ML estimates for real and hypothetical materials

Rb$_2$AlS$_3$ (space group P-1, triclinic) by ML-GGA-PBEsol => E$_{form}$ -1.2 eV/atom
Hf$_3$Zr$_3$In$_2$ (space group Pmmm, orthorhombic) by ML-r²SCAN => E$_{form}$ -0.2 eV/atom
LaYGa$_4$Cu$_8$ (space group P4$_2$/mnm, tetragonal) by ML-r²SCAN => E$_{form}$ -0.3 eV/atom
SrPd$_3$As$_2$ (space group Imma, orthorhombic) by ML-r²SCAN => E$_{form}$ -0.7 eV/atom
TlSnBr$_3$ (space group Pnma, orthorhombic) by ML-r2SCAN+rVV10 => E$_{form}$ -0.9 eV/atom
MnWN$_3$ (space group Imm2, orthorhombic) by ML-r²SCAN => E$_{form}$ -0.4 eV/atom
La$_3$Cu$_3$SiGe$_2$ (space group R-3m, rhombohedral) by ML-r²SCAN => E$_{form}$ -0.7 eV/atom
Sc$_3$RuC$_3$ (space group Cmcm, orthorhombic) by ML-r²SCAN => E$_{form}$ -0.5 eV/atom
ScHfTiRu$_3$ (space group R3m, rhombohedral) by ML-r²SCAN => E$_{form}$ -0.7 eV/atom
BiScIrO$_6$ (space group P-6c2, hexagonal) by ML-r²SCAN => E$_{form}$ -1.7 eV/atom
Zn2Ni5Al (space group Immm) by ML-r²SCAN => E$_{form}$ -0.2 eV/atom
Tl$_2$MnAu (space group P4/mmm, tetragonal) by ML-r²SCAN => E$_{form}$ 0.0 eV/atom